1. Pt (001) deposited on TiO2 (001) (brookite type): ML-r2SCAN+rVV10 with HSE06 band edges barrier height Φ_Bn 1.1 eV
2. Ca (001) deposited on β-YF3-type YF3 (001): ML-r2SCAN+rVV10 with HSE06 band edges barrier height Φ_Bn 2.3 eV